Surrogate-model predictions for materials that may not exist:

| compound | space group | system | theory | ionization energy [eV] |
|---|---|---|---|---|
| (100)-oriented CoB$_2$S$_4$O$_{16}$ surface | #2 | from the bulk band edges | ML-DFT-r2SCAN | 8.78 |
| Cs5InTe4 | I222 | (010) surface, from the bulk band edges | ML-r²SCAN+rVV10 | 3.43 |
| SnZrF6 | R-3 | (0001) surface, from the bulk band edges | ML-DFT-HSE06 | 7.65 |
| ScCaO4 | Cmcm | (112) surface, from the bulk band edges | ML-DFT-HSE06 | 6.32 |